# Values estimated by a neural network for materials that may not exist

| Formula | Symmetry | System | Theory | IP [eV] |
|---|---|---|---|---|
| Si₅O₄Se₆(110) surface | C222₁, No. 20 | from the bulk band edges | ML-r2SCAN | 6.53 |
| rubidium gold iodide (Rb₄AuI₃) | Cmmm, No. 65 | (041) slab, from the bulk band edges | ML-HSE06 | 5.22 |
| strontium copper oxide (SrCu₁₀O₆) | C222, No. 21 | (021) slab, from the bulk band edges | ML-HSE06 | 5.34 |
| ordered TaAl₀.₂₅Ga₀.₇₅RuO₆(110) surface | P2₁, No. 4 | from the bulk band edges | ML-HSE06 | 7.36 |